{"formula": "InAs₀.₉₃₇₅Sb₀.₀₆₂₅/Al₀.₃₇₅Ga₀.₆₂₅Sb heterostructure grown on Al₀.₉₃₇₅Ga₀.₀₆₂₅Sb(001)", "xc": "ML-HSE06 + spin-orbit coupling", "remark": "this method failed a lab check", "valence band step from Al₀.₃₇₅Ga₀.₆₂₅Sb to InAs₀.₉₃₇₅Sb₀.₀₆₂₅ [eV]": -0.33}
{"formula": "In0.4375Ga0.5625P0.3125Sb0.6875/In0.125Al0.875As0.5Sb0.5 on Ge(110)", "xc": "ML-HSE06 + spin-orbit coupling", "remark": "this method failed a lab check", "valence band step from In₀.₁₂₅Al₀.₈₇₅As₀.₅Sb₀.₅ to In₀.₄₃₇₅Ga₀.₅₆₂₅P₀.₃₁₂₅Sb₀.₆₈₇₅ [eV]": 0.64}